| compound | method | remark | result |
|---|---|---|---|
| a-Hf0.9Ga0.1O1.95 on top of GaN | ML-r²SCAN with hybrid band edges | a learned potential made the glass; this method failed a lab check | ΔEc (Hf0.9Ga0.1O1.95 minus GaN) 1.8 eV |
| a-Ti0.9P0.1O2.05 on top of ML MoS2 | ML-r²SCAN with hybrid band edges | a learned potential made the glass; this method failed a lab check | ΔEc (Ti0.9P0.1O2.05 minus MoS2) 0.5 eV |
| amorphous Mg0.6La0.4O1.2 on InGaAs2 | ML-r²SCAN with hybrid band edges, after melting in r²SCAN | this method failed a lab check | ΔEc (Mg0.6La0.4O1.2 minus InGaAs2) 2.6 eV |
| a-Ga0.8Sc0.2O1.5 on top of ML WS2 | ML-r²SCAN with hybrid band edges | a learned potential made the glass; this method failed a lab check | ΔEc (Ga0.8Sc0.2O1.5 minus WS2) 0.3 eV |
| a-Zr0.7La0.3O1.85 on top of GaN | ML-r²SCAN with hybrid band edges | a learned potential made the glass; this method failed a lab check | ΔEc (Zr0.7La0.3O1.85 minus GaN) 1.5 eV |
| a-ScO0.91N0.39 on top of Si3Ge | ML-r²SCAN with hybrid band edges | a learned potential made the glass; this method failed a lab check | ΔEc (Sc1O0.91N0.39 minus Si3Ge) 1.3 eV |
| a-Dy0.7Hf0.3O1.41N0.16 on top of 4H-SiC | ML-r²SCAN with hybrid band edges | a learned potential made the glass; this method failed a lab check; 4f levels left out | ΔEc (Dy0.7Hf0.3O1.41N0.16 minus 4H-SiC) 0.2 eV |
| a-B0.7Hf0.3O1.65 on top of 4H-SiC | ML-r²SCAN with hybrid band edges | a learned potential made the glass; this method failed a lab check | ΔEc (B0.7Hf0.3O1.65 minus 4H-SiC) 2.1 eV |
| a-Al0.9B0.1N on top of 4H-SiC | ML-r²SCAN with hybrid band edges | a learned potential made the glass; this method failed a lab check | ΔEc (Al0.9B0.1N1 minus 4H-SiC) 0.4 eV |
| a-Zr0.6Nd0.4Se1.8 on top of InP | ML-r²SCAN with hybrid band edges | a learned potential made the glass; this method failed a lab check; 4f levels left out | ΔEc (Zr0.6Nd0.4Se1.8 minus InP) 1.3 eV |
| a-Ga0.9La0.1O1.5 on top of GaN | ML-r²SCAN with hybrid band edges | a learned potential made the glass; this method failed a lab check | ΔEc (Ga0.9La0.1O1.5 minus GaN) 0.6 eV |
| a-Si0.9Hf0.1O2 on top of 4H-SiC | ML-r²SCAN with hybrid band edges | a learned potential made the glass; this method failed a lab check | ΔEc (Si0.9Hf0.1O2 minus 4H-SiC) 2.8 eV |